ML-r2SCAN+rVV10 predicts that TlTe (I4/mcm) has a vibrational contribution to the free energy at 600 K of -309 meV/atom.